Machine-learning estimates, not calculations

monoclinic ordered Hf₀.₅Zr₀.₅O₂ (Pc), In-vacancy pair (In(Hf)–V(Zr)), an ordered alloy; ML-predicted HSE06 (remark: shallow levels aren't counted); (0/-1) defect level above the top of the valence band 1.03 eV
monoclinic ZrO2 (P21/c), In on Zr's site next to Nb on Zr's site; ML-estimated HSE06 (remark: shallow levels aren't counted); (0/-1) defect level above the top of the valence band 4.02 eV
o-HfO₂ (Pca2₁), Ti-H pair (Ti(Hf)–Hᵢ); surrogate HSE06 (remark: shallow levels aren't counted); (+2/+1) defect level above the top of the valence band 0.44 eV
alpha-Al₂O₃, Al-Ca pair (Al(O)–Ca(Al)); ML-HSE06 (remark: shallow levels aren't counted); (+2/0) defect level above the top of the valence band 4.3 eV